# Estimates from a network trained on simulations for materials that may not exist (not simulated directly)

CuPd(110) on MgF2(100) (rutile structure); ML-r2SCAN+rVV10 with HSE06 band edges; electron barrier 2.96 eV